ML-DFT-r2SCAN predicts that Mg5Ru4Ni (space group P4/mmm) has an elastic constant (C66) of 78.5 GPa.

ML-DFT-r2SCAN predicts that VNi5Sb (space group P4/mmm) has an elastic constant (C66) of 90.5 GPa.

ML-r2SCAN+U gives Ba2ZnV2O8 (space group P2_1/c) an elastic constant (C66) of 25.6 GPa.

ML-DFT-r2SCAN predicts that SbSc3Pt2 (space group Pmc2_1) has an elastic constant (C66) of 49.5 GPa.